Estimates, from a fitted model

Thanks — so CuMn has an ML-estimated second-order elastic constant C12 of 99 GPa, right?